{"compound": "B6 H6 K2", "space_group": "No. 225", "method": "ML-DFT-HSE06", "estimated band gap [eV]": 5.96}
{"compound": "Ta2S5", "space_group": "I-4", "method": "ML-DD-r²SCANH with spin-orbit coupling", "estimated band gap [eV]": 1.23}
{"compound": "Hg4 S5 Sr1", "space_group": "No. 198", "method": "ML-DFT-HSE06", "estimated band gap [eV]": 1.69}
{"compound": "Au1 S2 Sc1", "space_group": "No. 194", "method": "ML-DD-RSH-CAM with spin-orbit coupling", "estimated band gap [eV]": 2.44}
{"compound": "La6N3Te4Br", "space_group": "Pnma", "method": "ML-DFT-HSE06", "estimated band gap [eV]": 1.59}
{"compound": "In1 Li5 Se4", "space_group": "No. 11", "method": "ML-DFT-HSE06", "estimated band gap [eV]": 2.74}
{"compound": "As12 Pd1 Pt5", "space_group": "No. 12", "method": "ML-DFT-HSE06", "estimated band gap [eV]": 0.15}
{"compound": "TiLuBrO6", "space_group": "P312", "method": "ML-DFT-HSE06", "estimated band gap [eV]": 3.39}
{"compound": "Cs1 Sb1 Sr1", "space_group": "No. 129", "method": "ML-DFT-HSE06", "estimated band gap [eV]": 2.00}
{"compound": "Br1 Ce2 Cl3 H2", "space_group": "No. 156", "method": "ML-DFT-HSE06", "estimated band gap [eV]": 4.01}
{"compound": "Cu4Se", "space_group": "P-3m1", "method": "ML-DFT-HSE06", "estimated band gap [eV]": 0.00}
{"compound": "Au1 Br5 Sn1", "space_group": "No. 4", "method": "ML-DFT-HSE06", "estimated band gap [eV]": 2.30}
{"compound": "AlPO₄·H₂O", "space_group": "No. 15", "method": "ML-DFT-HSE06", "estimated band gap [eV]": 7.79}
{"compound": "C₄H₂₀FO₄As", "space_group": "No. 88", "method": "ML-DFT-HSE06", "estimated band gap [eV]": 7.47}
{"compound": "O9 Rb3 V1", "space_group": "No. 20", "method": "ML-DFT-HSE06", "estimated band gap [eV]": 3.52}
{"compound": "Li1 Se4 U1 Y1", "space_group": "No. 74", "method": "ML-DFT-HSE06", "estimated band gap [eV]": 2.14}